Estimated by a model fitted to DFT

- I4$_1$/amd HfSiO$_4$(110)/C2/c SrGa$_4$O$_7$(100) stack: ML-predicted r2SCAN+rVV10 work of separation 1.27 J/m²
- Ibam SiSe2(110) on C2/c MgGeO3(110): ML-predicted r2SCAN+rVV10 work of separation 0.29 J/m²